Surrogate-model predictions

Formula; Method; Remark; Work of separation [J/m^2]
cubic ThGe(100)/cubic MgPd(110) junction; ML-predicted r2SCAN+rVV10; -; 2
R-3m Pt3Te4(0001) on P21/m Ir4Si5(100); ML-predicted r2SCAN+rVV10; -; 1
cubic MgPd(111)/cubic LaPd3(111) junction; ML-predicted r2SCAN+rVV10; -; 2.5
hexagonal Pd2Si(10-10)/rhombohedral CuInO2(11-20) junction; ML-predicted r2SCAN+rVV10; this method failed a lab check: work of separation; 1.6
trigonal SrSb2O6(10-12)/cubic ZnS(110) junction; ML-predicted r2SCAN+rVV10; -; 0.9
cubic Cr(110)/orthorhombic Sr2SnS4(010) junction; ML-predicted r2SCAN+rVV10; this method failed a lab check: work of separation; 1.8
rhombohedral PtCoO2(0001)/tetragonal CuBS2(103) junction; ML-predicted r2SCAN+rVV10; this method failed a lab check: work of separation; 3.3
hexagonal TaSi2(10-10)/cubic NiSi2(110) junction; ML-predicted r2SCAN+rVV10; -; 2.7
R-3m As(0001) on P4/mbm RbAlF4(100); ML-predicted r2SCAN+rVV10; this method failed a lab check: work of separation; 0.2
Fm-3m Pd(111) on P63/mmc Tl(10-10); ML-predicted r2SCAN+rVV10; -; 2.5
cubic InSb(110)/orthorhombic NdRhO3(001) junction; ML-predicted r2SCAN+rVV10; -; 1.2
cubic VRh3(110)/cubic BaO(100) junction; ML-predicted r2SCAN+rVV10; this method failed a lab check: work of separation; 1.9
cubic LiZn(100)/tetragonal TbPO4(110) junction; ML-predicted r2SCAN+rVV10; this method failed a lab check: work of separation; 1
CoAl(110) on B-ended HfB2(0001) (aluminium diboride structure); ML-predicted r2SCAN+rVV10; this method has passed no lab check, and failed one on pairs that react; 4.5
orthorhombic Fe3Al2Si4(001)/hexagonal Li3N(10-10) junction; ML-predicted r2SCAN+rVV10; this method failed a lab check: work of separation; 1.7
cubic LuIr2(111)/cubic CaTe(100) junction; ML-predicted r2SCAN+rVV10; this method failed a lab check: work of separation; 1.6